Rough figures, taken from calculations and perturbed at random

| Compound | Space group | Case | Functional | Remark | Result |
|---|---|---|---|---|---|
| zinc-blende ZnSe | - | B atom at an interstitial site carrying total charge +3 | approximate r2SCAN | - | migration enthalpy (in all three dimensions) 0.99 eV |
| bulk 2H-WSe2 | - | 0 state of Co in interstitial configuration, unpaired electrons: 1 | approximate r2SCAN | At the lowest form or the saddle a carrier is only weakly bound, and spreads over much of the supercell | kinetic barrier to long-range diffusion (within the (0 0 1) plane) 1.31 eV |
| α-Al2O3 | - | 1NN complex of substitutional Ge on the Al site with Ge at a site normally held by Al | approximate HSE06 | - | Fermi-level-dependent binding energy at the valence band's top -0.37 eV |
| tetragonal SrTiO3 | - | interstitially diffusing S in charge state +2 | approximate HSE06 | - | hopping barrier for long-range diffusion (in all three dimensions) 0.91 eV |
| monoclinic HfO2 | - | vacancy of O next to a vacancy of O | approximate HSE06 | - | thermodynamic charge transition level (0/-1) from the valence band 4.88 eV |
| Hf0.5Zr0.5O2 in hafnia's polar orthorhombic form, with Hf and Zr in alternate (001) planes | - | Ga replacing a Hf atom beside an Al atom occupying a Hf site | approximate HSE06 | some electrons of Al_Hf–Ga_Hf(-4) may be the host's own; Al_Hf–Ga_Hf(-4) may not be converged | -2/-4 ionization level above the VBM 5.28 eV |
| silicon | - | Cl interstitial beside a Ge_Si substitution | approximate HSE06 | - | ε(+1/0) referenced to the valence band edge 0.76 eV |
| wurtzite ZnO | - | complex of a N_O substitution and sulfur at an oxygen site | approximate HSE06 | N_O–S_O can rearrange into a lower defect | complex binding energy for total charge 0 -0.02 eV |
| β-Si3N4 | - | complex of O in place of one N atom and Si substituting for N | approximate HSE06 | the host may rearrange around O_N(0) | binding energy for all-neutral constituents 2.46 eV |
| germanium | - | complex of substitutional As on the Ge sublattice and substitutional Sn on the Ge sublattice | approximate HSE06 | - | charge-conserving binding energy for As_Ge(+1) + Sn_Ge(0) → As_Ge–Sn_Ge(+1) -0.53 eV |
| BN | F-43m | vacancy on the N sublattice directly beside one Be atom in place of a host B atom | approximate HSE06 | v_N can rearrange into a lower defect | energy gain upon Be_B(-1) + v_N(+3) → Be_B–v_N(+2) 2.85 eV |
| diamond | - | Cr interstitial in charge state 0 | approximate HSE06 | At the highest saddle the closed shell isn't the lowest electronic state | migration barrier (in all three dimensions) 2.45 eV |
| 4H-SiC | - | single O interstitial immediately neighbouring N occupying one C site | approximate HSE06 | - | binding energy evaluated at the conduction band's bottom 1.78 eV |
| beta-Ga2O3 | - | N_O-Ga_i pair | approximate HSE06 | - | reaction energy gain for N_O(-1) + Ga_i(+1) → N_O–Ga_i(0) 1.42 eV |
| orthorhombic Si2N2O | - | C substituting for N immediately neighbouring C on the N sublattice | approximate HSE06 | - | binding energy evaluated at the valence band's top 0.77 eV |
| wurtzite GaN | P63mc | V_Ga vacancy beside Fe in place of one Ga atom | approximate HSE06 | - | energy lowering upon pairing, Fe_Ga(0) + v_Ga(-1) → Fe_Ga–v_Ga(-1) 0.25 eV |
| zinc-blende ZnTe | - | interstitial Ni, q = 0 | approximate HSE06 | - | migration barrier (in all three dimensions) 0.35 eV |
| tetragonal GeO2 | - | F on O's site next to Ga on Ge's site | approximate HSE06 | - | binding energy (positive if they attract) (Fermi level at mid-gap) 0.6 eV |
| monoclinic ZrO2 | P21/c | nearest-neighbour configuration of Si on the Zr sublattice and one C atom in place of a host O atom | approximate HSE06 | - | binding energy (positive if they attract) (C_O(+2) + Si_Zr(0) → C_O–Si_Zr(+2)) 3.03 eV |
| tungstenite (WS2) | P63/mmc | missing tungsten atom | approximate HSE06 | v_W(-3) may not be converged | position of the -2/-3 level above the VBM 1.67 eV |
| AlN | - | -2 state of Al-site Zr with an adjacent Al vacancy, wurtzite | approximate r2SCAN | - | diffusion barrier (in all three dimensions) 3.08 eV |
| rhombohedral LaAlO3 | R-3c | complex of a Ca atom occupying a La site and Mg replacing an Al atom | approximate HSE06 | - | binding energy (positive if they attract) (Ca_La(0) + Mg_Al(0) → Ca_La–Mg_Al(0)) 0.38 eV |
| rhombohedral YOF | - | +2 state of the Hf interstitial, unpaired electrons: 2 | approximate HSE06 | If the spin changes on the way, to 0 unpaired electrons, the barrier in r2SCAN could be as low as 3.91 eV | migration barrier (within the (0 0 1) plane) 3.96 eV |
| 2H-MoS2 | - | Nb on Mo's site next to Se on S's site | approximate HSE06 | - | neutral binding energy -0.38 eV |